At the ML-HSE level, TiY10Li3 (Pmn2_1, #31) shows a predicted band gap of 0.00 eV.

At the ML-r²SCAN+rVV10 level, Mo2Bi5AgS16 (P-1, #2) (absolute temperature 300 K) shows a monoisotopic lattice thermal conductivity of 0.87 W m⁻¹ K⁻¹.

According to ML-r²SCAN, a largely disordered BeRh gate electrode on a-ZrO2 (remark: a learned potential made the glass) has a work per unit area to separate the interface without relaxation of 3.02 J/m².

According to ML-r²SCAN, Te4Se (P3_121, #152) has a total (electronic + ionic) dielectric constant of 53.4.

According to ML-r²SCAN+rVV10, the antimony(0001)/single-layer tungsten diselenide contact has an energy per unit area to separate the interface into unrelaxed slabs of 0.26 J/m².

According to ML-r²SCAN, a (001) slab of YPo2 (P2_1/c, #14) has a surface energy per unit area of 0.41 J/m².

At the ML-r²SCAN level, Ca3Al9Ag2Ir4 (Imm2) shows a rigidity modulus of 47.4 GPa.

According to ML-r²SCAN, a TiIr/3C-SiC(001) stack has a specific interfacial energy of 1.16 J/m².

According to ML-r²SCAN+rVV10, a zinc fluoride (101) [P4_2/mnm]/HfIr3(111) [Pm-3m] stack (remark: this method failed a lab check) has an interfacial work of separation of 1.91 J/m².

At the ML-r²SCAN with HSE06's shift level, La0.52Hf0.48OxNy glass (N/(N+O) = 0.11) (remark: a learned potential made the glass; this method failed a lab check) shows a predicted band gap energy by the Tauc method of 4.07 eV.

According to ML-r²SCAN+rVV10 with HSE06 band edges, interstitial P in ordered Cd0.5Zn0.5P2 (P4_1, #76) (defect formation energy minimized over growth conditions) (remark: further charges may be stable) has an E_form (E_F at midgap) of 2.50 eV.

At the ML-r²SCAN+rVV10 level, Zn0.6Na0.32W0.08O glass (remark: a learned potential made the glass) shows a density of 5.00 g/cm^3.

At the ML-r²SCAN+rVV10 level, R-3m NaInSe2(10-14) on P21/c La2Si2O7(011) (remark: this method failed a lab check) shows an interfacial work of separation of 0.72 J/m².

At the ML-r²SCAN level, a V3B2/zinc telluride (001) stack shows a specific interfacial energy of 1.80 J/m².

According to ML-r²SCAN, Os3Hf on amorphous Al2O3 with 7 O/nm² between them (remark: a learned potential made the glass; this method failed a lab check) has a gate electrode EWF of 4.74 eV.

At the ML-HSE level, ZnRh2Mg8 (C2/m, #12) shows a predicted band gap of 0.00 eV.

According to ML-r²SCAN, a Pt2Sn3/gallium nitride (10-10) stack has a specific interfacial energy of 1.53 J/m².

According to ML-r²SCAN+rVV10, I4/mmm Pt2Si(101) on P213 RuGe(110) (remark: this method failed a lab check) has an interfacial work of separation of 2.80 J/m².

According to ML-HSE, Ti3Sb4 (I-43d, #220) has a predicted band gap of 0.00 eV.

At the ML-HSE06 with spin–orbit coupling level, the InxGa1−xAs (x = 0.5625)/aluminum arsenide heterojunction, strained to In0.25Al0.75As (001) (remark: this method failed a lab check) shows a valence band offset (In0.5625Ga0.4375As relative to AlAs) of 0.60 eV.

According to ML-r²SCAN, Nb4Mn3 (R-3m) has a plasma energy ħω_p of 3.60 eV.

At the ML model of the study of adsorption in HSE06 (starting from r²SCAN's structures) level, a (311) slab of Pd4Mn2Ta3 (Fm-3m, #225) shows a DFT-HSE06 adsorption energy of atomic hydrogen of -0.92 eV.

At the ML-r²SCAN level, Pa2TaNbO10 (Aem2) shows an electronic dielectric constant of 5.02.

At the ML-r²SCAN+rVV10 with HSE06 band edges level, a xenon difluoride (101) [I4/mmm]/rhodium(III) sulfide (100) [Pbcn] junction shows a valence band offset (XeF2 relative to Rh2S3) of -1.87 eV.

At the ML-r²SCAN+U level, ErScZnNiO5 (Pmc21) (remark: 4f levels left out) shows a predicted band gap of 2.70 eV.

At the ML-r²SCAN+rVV10 level, the cobalt(0001)–hafnium oxide (−111) (baddeleyite structure) interface (remark: this method failed a lab check) shows an interfacial work of separation of 1.39 J/m².

At the ML-r²SCAN level, glassy Co72Nb13Ta7Zr8 (remark: a learned potential made the glass) shows a density of 9.47 g/cm^3.

According to ML-r²SCAN with HSE06 band edges, a VCoSi/InGaAs2(001) stack (remark: this method failed a lab check) has a Schottky barrier Φ_n of -0.02 eV.

According to ML-r²SCAN on a learned potential's paths, O vacancy hopping in Lu2Ba3O6 (I4/mmm, #139) (ion charge: -2, path: the easiest) has an E_m of 0.59 eV.

At the ML-r²SCAN+rVV10 level, monolayer ZrS3 on MoSi2(110) shows an energy per unit area to separate the interface into unrelaxed slabs of 1.48 J/m².

According to ML-HSE06 with spin–orbit coupling, the In0.3125Ga0.6875As0.0625Sb0.9375/GaAs1−xSbx (x = 0.8125) heterojunction, strained to InP (001) (remark: this method failed a lab check) has a conduction band offset (GaAs0.1875Sb0.8125 relative to In0.3125Ga0.6875As0.0625Sb0.9375) of 0.05 eV.

According to ML-r²SCAN+U, Hf3C2O (P-3m1) (remark: without LO-TO splitting) has an ω_max(Γ) of 644 cm-1.